HfSi3O8 in P1, Hf and Si on each other's sites, charge: 0 by ML-r2SCAN → energy to exchange two nearby atoms 2.4 eV